crystal  space group  theory  ħω_p [eV]
CoCu₂In₃  #123  ML-r2SCAN  5.43